crystal, symmetry, theory, remark, result
KPtPS4, I4/mcm, ML-r2SCAN+rVV10, without LO-TO splitting, maximum zone-center phonon frequency (no LO-TO splitting) 613 cm-1
Pm-3m SmRh(100) on I41/a SrAu2O4(101), -, ML-r2SCAN+rVV10 with HSE06 band edges, this method failed a lab check; 4f levels left out, n-type barrier height 0.86 eV
ThRu2Ge, Cmcm, ML-r2SCAN meta-GGA, -, bulk elastic modulus 165 GPa
(1 1 1) BaSrGaNbO6 surface, F-43m, ML-r2SCAN meta-GGA, -, ionization potential 4.95 eV